Surrogate-model predictions for materials that may not exist:

When melt-quenched amorphous Ta0.41In0.32Zn0.27Ox is calculated with ML-r2SCAN+rVV10 (remark: a learned potential made the glass), the energy of formation is -2.41 eV per atom.
We ran ML-r2SCAN+rVV10 on melt-quenched amorphous Pt–C–N (54 at.% Pt, 35 at.% C and 11 at.% N, mass density 2.302 g cm⁻³) (remark: a learned potential made the glass) and found that its energy of formation is 0.14 eV per atom.
When amorphous Se48Ga30Al22 oxide is calculated with ML-r2SCAN+rVV10 (remark: a learned potential made the glass), the energy of formation is -1.77 eV per atom.
We ran ML-r2SCAN+rVV10 on melt-quenched amorphous Si-Al-O-N (cation ratio Si:Al = 70:30, N/(N+O) = 0.51) (remark: a learned potential made the glass) and found that its energy of formation is -1.98 eV per atom.
When melt-quenched amorphous C:H (7 at.% H, mass density 2.949 g cm⁻³) is calculated with ML-r2SCAN+rVV10 (remark: a learned potential made the glass), the energy of formation is 0.57 eV per atom.
We ran ML-r2SCAN+rVV10 on amorphous Ti55Nb39Zr6 oxide (remark: a learned potential made the glass) and found that its energy of formation is -3.13 eV per atom.
We ran ML-r2SCAN+rVV10 on melt-quenched amorphous Ta–H (86 at.% Ta and 14 at.% H, mass density 3.112 g cm⁻³) (remark: a learned potential made the glass) and found that its energy of formation is 0.41 eV per atom.
We ran ML-r2SCAN+rVV10 on amorphous W80Ti20 oxide (remark: a learned potential made the glass) and found that its energy of formation is -2.39 eV per atom.
When melt-quenched amorphous Ga–Ag–Ge–Se (22 at.% Ga, 21 at.% Ag, 39 at.% Ge and 18 at.% Se) is calculated with ML-r2SCAN+rVV10 (remark: a learned potential made the glass), the energy of formation is 0.05 eV per atom.
We ran ML-r2SCAN+rVV10 on melt-quenched amorphous Sn0.39In0.26Al0.22Ga0.13Ox (remark: a learned potential made the glass) and found that its energy of formation is -2.08 eV per atom.
We ran ML-DFT-r2SCAN on a-Ti–Ta–W–B (32 at.% Ti, 30 at.% Ta, 16 at.% W and 22 at.% B) (remark: a learned potential made the glass) and found that its energy of formation is -0.06 eV per atom.
When melt-quenched amorphous Co–Si–C–H (27 at.% Co, 8 at.% Si, 36 at.% C and 29 at.% H, mass density 2.093 g cm⁻³) is calculated with ML-r2SCAN+rVV10 (remark: a learned potential made the glass), the energy of formation is 0.25 eV per atom.